Properties predicted by machine learning (not calculations):

1. LiAg23S8F8 [P1], (11-1) surface: ML-r2SCAN meta-GGA E_surf 0.34 J/m^2
2. Cd3SeS2 [Fdd2, No. 43], point defect As(S): ML-r2SCAN+rVV10 with HSE06 band edges (remark: further charges may be stable) (−1/0) defect level above the top of the valence band 0.90 eV
3. VWSi2 [P-6m2]: ML-r2SCAN meta-GGA predicted VBM–CBM gap 0.00 eV
4. NaSi2N3 [Cmc21, No. 36], point defect Si(N): ML-r2SCAN with HSE06 band edges (remark: further charges may be stable) (0/+1) defect level above the top of the valence band 1.70 eV
5. RhSiTe [Cc, No. 9]: ML-HSEsol clamped-ion dielectric permittivity ε(∞) 18.7
6. (Be,Ga)Ox-inserted amorphous SiO2/HfO2 (inserted cations: 75% Be, 25% Ga): ML-r2SCAN meta-GGA (remark: a learned potential made the glass; this method failed a lab check; the HfO2 is largely crystalline) Vth shift 0.136 V
7. CsAlGeO4 [Pna21], Al migration by the vacancy mechanism, charge: 2, path: the easiest: ML-HSE06 on a learned potential's paths migration barrier 1.77 eV
8. CaMn4ZnN4 [P-31m, No. 162]: ML-r2SCAN meta-GGA incompressibility 115 GPa
9. HfO2 [Pbcn], interstitial O, in the growth that favours it most: ML-r2SCAN with HSE06 band edges (remark: further charges may be stable) energy of defect formation with the Fermi level at the gap centre 1.67 eV
10. BrGeSe [R-3m]: ML-r2SCAN+rVV10 shear modulus of elasticity 11.9 GPa
11. SbS3 [P-1], (001) surface, from the bulk band edges: ML-HSE06 hybrid DFT ionisation energy 5.79 eV
12. Cd(0001)/ZnO(11−20): ML-r2SCAN+rVV10 with HSE06 band edges Schottky barrier Φn 0.00 eV
13. NaGaTeSe [I4/m, No. 87], (130)-oriented surface: ML-r2SCAN+rVV10 E_surf 0.36 J/m^2
14. ScAgGe [Pmmm, No. 47]: ML-r2SCAN meta-GGA (remark: without LO-TO splitting) ω_max(Γ) 248 cm-1
15. amorphous Mo67Cu17Zr16: ML-r2SCAN meta-GGA (remark: a learned potential made the glass; the modulus is about 15% above a fully relaxed glass's) elastic modulus 128 GPa
16. Ag(100)/1L-ZrS3: ML-r2SCAN+rVV10 unrelaxed interfacial cleavage energy 0.77 J/m^2
17. HfPr4O8 [Pnma, No. 62], (011)-oriented surface: ML-r2SCAN meta-GGA (remark: 4f levels left out) ionisation energy 5.11 eV
18. Zr6IrAl2 [P-62m, No. 189]: ML-r2SCAN meta-GGA electrical resistivity at 300 K 75 micro-ohm cm
19. c-BN(001)–ScAu interface: ML-r2SCAN with HSE06 band edges (remark: this method failed a lab check) Schottky barrier Φn 3.22 eV
20. Rh5Ga2Si [Pbam]: ML-r2SCAN meta-GGA predicted VBM–CBM gap 0.00 eV
21. ZrF4 [P42/m], neutral F vacancy, F-rich: ML-r2SCAN meta-GGA E_f 5.87 eV
22. β-Al0.25In0.25Ga1.5O3/β-Al1.25Ga0.75O3, coherently strained to (010)-oriented β-Ga2O3: an ML model of a dielectric-dependent hybrid + SOC (remark: this method failed a lab check) band offset VBM(β-Al0.25In0.25Ga1.5O3) − VBM(β-Al1.25Ga0.75O3) 0.07 eV
23. Fddd Sc2Se3(001) on Immm LiP(011): ML-r2SCAN+rVV10 with HSE06 band edges band offset VBM(Sc2Se3) − VBM(LiP) -0.49 eV
24. CuIn5Te8 [P-4]: ML-r2SCAN+rVV10 predicted VBM–CBM gap 0.70 eV